Surrogate-model predictions

Calculations on a MgIn2S4(100)/MnS(100) stack with estimated r²SCAN+rVV10 yield an ideal work of separation of 0.62 J/m^2.

With estimated r²SCAN+rVV10, we obtain for Cmcm HfSi2(010) on Cmmm Nb5B6(010) an ideal work of separation of 4.45 J/m^2.

Calculations on a NbP(001)/Pd(100) stack with estimated r²SCAN+rVV10 yield an ideal work of separation of 4.79 J/m^2.

Calculations on a BaAl2O4(10-10)/B6O(0001) stack with estimated r²SCAN+rVV10 yield an ideal work of separation of 1.97 J/m^2.

With estimated r²SCAN+rVV10, we obtain for F-43m GaAs(110) on Pnnm RuSb2(110) an ideal work of separation of 0.74 J/m^2.

With estimated r²SCAN+rVV10, we obtain for a TiAl(101)/NbIr3(100) stack an ideal work of separation of 5.59 J/m^2.

Calculations on a Co2MnSi(110)/Hf2Si(001) stack with estimated r²SCAN+rVV10 yield an ideal work of separation of 4.12 J/m^2.

Calculations on P4/mmm FeNi(001) on Pm-3m YAg(110) with estimated r²SCAN+rVV10 yield an ideal work of separation of 2.73 J/m^2.

With estimated r²SCAN+rVV10, we obtain for a HfS2(0001)/NbRuSb(110) stack an ideal work of separation of 1.03 J/m^2.

With estimated r²SCAN+rVV10, we obtain for P6/mmm ZrB2(0001) on Pnma MoO3(100) (remark: this method failed a lab check: work of separation) an ideal work of separation of 4.41 J/m^2.

Calculations on Ce(001) on SnO2(101) (rutile structure) with estimated r²SCAN+rVV10 (remark: this method failed a lab check: a work of adhesion's change between two substrates) yield an ideal work of separation of 6.24 J/m^2.

With estimated r²SCAN+rVV10, we obtain for P4mm BaTiO3(110) on Pnma LaGaO3(001) an ideal work of separation of 2.99 J/m^2.

Calculations on Ag(001) on N-terminated Ti3AlN(111) (antiperovskite type) with estimated r²SCAN+rVV10 (remark: this method has passed no lab check, and failed one on pairs that react) yield an ideal work of separation of 1.91 J/m^2.

Calculations on Rh(001) on LiCl(001) (rock salt type) with estimated r²SCAN+rVV10 (remark: this method failed a lab check: a work of adhesion's change between two substrates) yield an ideal work of separation of 0.64 J/m^2.

Calculations on Au(001) on BaO-ended BaZrO3(001) (cubic perovskite structure) with estimated r²SCAN+rVV10 (remark: this method failed a lab check: a work of adhesion's change between two substrates) yield an ideal work of separation of 0.85 J/m^2.

Calculations on an YCu5(0001)/Na3P(0001) stack with estimated r²SCAN+rVV10 (remark: this method failed a lab check: work of separation) yield an ideal work of separation of 1.36 J/m^2.

With estimated r²SCAN+rVV10, we obtain for a CaO(100)/Sr3SiO(010) stack an ideal work of separation of 0.56 J/m^2.

With estimated r²SCAN+rVV10, we obtain for P63/mmc Ti2AlN(0001) on R-3m Y2C(10-14) an ideal work of separation of 2.69 J/m^2.

Calculations on a PtCoO2(0001)/Pt3Si(11-1) stack with estimated r²SCAN+rVV10 yield an ideal work of separation of 4.99 J/m^2.

Calculations on an YTaO4(001)/Ge(110) stack with estimated r²SCAN+rVV10 yield an ideal work of separation of 0.82 J/m^2.

With estimated r²SCAN+rVV10, we obtain for Fm-3m VN(100) on R-3m LiCoO2(0001) (remark: this method failed a lab check: work of separation) an ideal work of separation of 0.87 J/m^2.

With estimated r²SCAN+rVV10, we obtain for an AgLaOS(001)/Cu2S(101) stack an ideal work of separation of 1.34 J/m^2.

Calculations on P6/mmm NbB2(11-20) on Pnma NdGaO3(110) with estimated r²SCAN+rVV10 (remark: this method failed a lab check: work of separation) yield an ideal work of separation of 1.83 J/m^2.

With estimated r²SCAN+rVV10, we obtain for a TiO(201)/TmAu(110) stack an ideal work of separation of 2.32 J/m^2.

Calculations on P-6m2 MoC(11-20) on Cc Cu2GeS3(010) with estimated r²SCAN+rVV10 (remark: this method failed a lab check: work of separation) yield an ideal work of separation of 2.69 J/m^2.

With estimated r²SCAN+rVV10, we obtain for Pm-3m BaMoO3(100) on Pm-3m CsPbCl3(100) (remark: this method failed a lab check: work of separation) an ideal work of separation of 1.27 J/m^2.

With estimated r²SCAN+rVV10, we obtain for a TiAl3(101)/TmMg(100) stack an ideal work of separation of 2.86 J/m^2.

Calculations on a TaO2(101)/B6P(0001) stack with estimated r²SCAN+rVV10 (remark: this method failed a lab check: work of separation) yield an ideal work of separation of 3.48 J/m^2.

Calculations on a RbLaO2(0001)/monoclinic ZrO2(110) stack with estimated r²SCAN+rVV10 yield an ideal work of separation of 0.24 J/m^2.

With estimated r²SCAN+rVV10, we obtain for a NbGe2(0001)/Pt3Si(11-1) stack an ideal work of separation of 3.3 J/m^2.

With estimated r²SCAN+rVV10, we obtain for Pm-3m MgPd(100) on P4/mmm SrNb4O6(001) an ideal work of separation of 1.42 J/m^2.

Calculations on Pnma Co2Si(001) on P42/nmc ZrO2(001) with estimated r²SCAN+rVV10 (remark: this method failed a lab check: work of separation) yield an ideal work of separation of 1.42 J/m^2.